# Output of a DFT surrogate

orthorhombic WCr2Si6(011) surface in C222, #21 by ML-r²SCAN+rVV10 → predicted surface band gap 0.00 eV
monoclinic Sr2Ag(VO4)2(001) surface in C2/m, #12 by ML-r²SCAN → predicted surface band gap 0.48 eV